Estimated by a model fitted to DFT

We ran surrogate r2SCAN+rVV10 on R-3c AlF3(10-14) on Pnma ScAlO3(100) and found that its ideal work of separation is 2.67 J/m^2.
We ran surrogate r2SCAN+rVV10 on the iridium oxide (100) [P42/mnm]/magnesium antimonide (0001) [P-3m1] interface (remark: this method failed a lab check: work of separation) and found that its ideal work of separation is 1.88 J/m^2.